To the reader: each result here is what a machine-learned model estimates the named functional would give, not a calculation or measurement. Some random noise has been added.

The ML-HSE06 result for the incremental binding energy (separate cluster and interstitial minus the combined complex, all neutral) of diamond-cubic Ge (Fd-3m) containing a single Al interstitial attached to the S4V cluster is about 2.4 eV.
[ML-r2SCAN] The segregation energy (final minus initial energy as the dopant leaves the semiconductor interior for the best interface site) for In substituting for Ge sitting between the Hf film and the Ge(001) surface (remark: an idealized interface) is -1.0 eV.
Note on Be on Ge's site next to interstitial vanadium in diamond-cubic Ge (Fd-3m): binding energy (positive if they attract) (between neutral defects) with ML-HSE06 is 2.07 eV.
Estimated impurity-modified work of separation for HfO$_{2}$(001) (tetragonal zirconia type) coated with TiAl(101), with Ti at an areal density of 7.9 nm^-2 at the boundary (remark: not checked against measurements) (ML-r2SCAN): 2.5 J m-2.
The ML-r2SCAN number for the segregation energy per atom (most stable interface position minus a position inside the semiconductor) of interstitial F at the interface that Si(111) forms with Pt$_{2}$Ge (Fe2P type) (remark: an idealized interface) is about -0.09 eV.
With exchange and correlation described by ML-r2SCAN+rVV10, the work of adhesion (energy per area to part the interface into relaxed surfaces, leaving the impurity where the energy is lower) for an overlayer of RuAl(110) on rock salt-structured NaCl(110) with 1.3e15 C atoms per square centimetre at the buried interface (remark: this method failed a lab check: a work of adhesion's change between two substrates) is 0.3 J m-2.
